Estimated by a model fitted to DFT

{"compound": "film of cubic KMgF₃(100) on rhombohedral NaYS₂(0001)", "method": "ML-predicted r2SCAN+rVV10", "work of separation [J/m²]": 0.75}
{"compound": "film of CsCl-type LiTl(111) on rhombohedral PdCoO₂(0001)", "method": "ML-predicted r2SCAN+rVV10", "work of separation [J/m²]": 3.25}
{"compound": "film of orthorhombic CaAg(001) on CsCl-type HoHg(100)", "method": "ML-predicted r2SCAN+rVV10", "work of separation [J/m²]": 1.88}
{"compound": "Im-3m Na(110) on Cmc21 Rb2S3(010)", "method": "ML-predicted r2SCAN+rVV10", "remark": "this method failed a lab check: work of separation", "work of separation [J/m²]": 1.1}
{"compound": "Pm-3m HoMg(110) on Pm-3m CsPbF3(110)", "method": "ML-predicted r2SCAN+rVV10", "remark": "this method failed a lab check: work of separation", "work of separation [J/m²]": 1.99}
{"compound": "film of cubic Ge(110) on α-CdP₂(100)", "method": "ML-predicted r2SCAN+rVV10", "work of separation [J/m²]": 1.15}
{"compound": "film of cubic Ni₃Ge(111) on tetragonal Ta₂Se(001)", "method": "ML-predicted r2SCAN+rVV10", "work of separation [J/m²]": 0.89}
{"compound": "Pmc21 AlInN2(100) [wurtzite (11-20)] on R-3c LaAlO3(10-14)", "method": "ML-predicted r2SCAN+rVV10", "work of separation [J/m²]": 2.29}